Predictions of a model fitted to DFT for materials that may not exist:

P6_3mc InN(10-10)/P-3m1 BaMg2Sb2(10-11) stack, fit 2 | ML-r2SCAN+rVV10 with HSE06 band edges | electron barrier from the substrate into the film -1.57 eV